formula, symmetry, theory, direction-averaged coefficient of linear thermal expansion (CLTE) at 300 K [ppm/K]
Cr2Ga, P-62m, ML-DFT-r2SCAN, 15